Machine-learning estimates, not calculations

Calculations on Zr(0001) in contact with NiSi(210) (MnP structure) with estimated r2SCAN+rVV10 (remark: this method has passed no lab check, and failed one on pairs that react) yield a work of separation of 3.83 J/m². Calculations on the AgInSe2(103)/MgPSe3(0001) interface with estimated r2SCAN+rVV10 yield a work of separation of 0.17 J/m². Calculations on Pm-3m ZrIr3(100) on Fm-3m Rb2S(111) with estimated r2SCAN+rVV10 (remark: this method failed a lab check: work of separation) yield a work of separation of 0.56 J/m². With estimated r2SCAN+rVV10, we obtain for the TiC(100)/YH2(111) interface a work of separation of 2.31 J/m².